Estimates, from a fitted model

Each compound, then its ML-estimated minimum direct gap [eV]
AlH4C4Cl3N2: 4.7
Al0.04In0.96N (aluminum indium nitride) (P63mc): 1.4
Ga4CO4: 4.4
Si0.046Ge0.945Sn0.0081Al0.0009: 0.9
Y0.2Sc0.8N (yttrium scandium nitride) (Fm-3m): 1.6
Ta0.28Ti0.72N0.5O1.5: 2.5
SrSe3 (strontium selenide): 1.6
WSeCl: 1.6